Values estimated by a neural network for known or invented materials

SrMg3Zn3Ag2 (space group Pban); ML-DFT-r2SCAN; plasma frequency 5.3 eV
Pd6Si2As (space group P-62m); ML-DFT-r2SCAN; plasma frequency 4.4 eV
V9S (space group P4/mmm); ML-r2SCAN+rVV10, from the Fermi surface; ⟨ħω_p⟩ 3.9 eV
PtNbZr (space group I4/mmm); ML-DFT-r2SCAN; plasma frequency 4.5 eV
Ga3Y5 (space group P4/ncc); ML-DFT-r2SCAN; plasma frequency 1.5 eV
Sc2CaSi2 (space group I4/mmm); ML-DFT-r2SCAN; plasma frequency 2.0 eV
La2CuZn6Al (space group R-3m); ML-DFT-r2SCAN; plasma frequency 3.4 eV
AgCa2 (space group P-62m); ML-DFT-r2SCAN; plasma frequency 3.5 eV
V5Co16Sn (space group C2/m); ML-r2SCAN, from the Fermi surface; ⟨ħω_p⟩ 2.4 eV
Pd4ZrSc2Ge4 (space group Immm); ML-DFT-r2SCAN; plasma frequency 2.7 eV
GeV3OS4 (space group P2/m); ML-DFT-r2SCAN; plasma frequency 1.8 eV
AuPdCoLa (space group P-3m1); ML-DFT-r2SCAN; plasma frequency 3.0 eV
MgRu2Th2 (space group Immm); ML-DFT-r2SCAN; plasma frequency 3.7 eV
RhFe2Ga3Sc2Tb3 (space group P1); ML-DFT-r2SCAN; ħω_p (r²SCAN) 1.8 eV
VHf4Sb3 (space group Pmm2); ML-DFT-r2SCAN; plasma frequency 2.1 eV
AlHf4AsN2 (space group P-6m2); ML-DFT-r2SCAN; plasma frequency 3.5 eV
Sr9Ca6Zn9Co2Si6Au3 (space group I4/mmm); ML-DFT-r2SCAN; plasma frequency 1.9 eV
Al3PtCa3Si2 (space group P-62m); ML-DFT-r2SCAN; plasma frequency 3.2 eV
Sr2Rh3FeAs4 (space group P-4m2); ML-DFT-r2SCAN; plasma frequency 2.6 eV
Ni3Mg2P (space group P6_3/mmc); ML-DFT-r2SCAN; plasma frequency 3.8 eV
AcLa2Po3 (space group P-3m1); ML-DFT-r2SCAN; plasma frequency 3.9 eV
Ba3Co17Si12 (space group P-3c1); ML-DFT-r2SCAN; plasma frequency 2.2 eV
Ta10GaSnIr6Pd6 (space group P3m1); ML-DFT-r2SCAN; plasma frequency 2.7 eV
In2RhCa8 (space group C2/m); ML-DFT-r2SCAN; plasma frequency 2.1 eV
La24Mg15Al10Co6 (space group P1); ML-DFT-r2SCAN; plasma frequency 1.2 eV
BaNp4Sc10 (space group I4/mmm); ML-DFT-r2SCAN; plasma frequency 1.7 eV
Rh3DyB2 (space group P6/mmm); ML-DFT-r2SCAN; plasma frequency 4.9 eV
Pd2IrLa4 (space group C2/m); ML-DFT-r2SCAN; plasma frequency 3.0 eV
Au3Ag2Ni8LaCa2 (space group I4mm); ML-DFT-r2SCAN; plasma frequency 3.1 eV
Dy9MgAl12B4Mo (space group P-6m2); ML-DFT-r2SCAN; plasma frequency 2.2 eV
Ag2OF (space group Pmma); ML-DFT-r2SCAN; plasma frequency 2.4 eV
Sr2Rh3InSi4 (space group P-4m2); ML-DFT-r2SCAN; plasma frequency 4.4 eV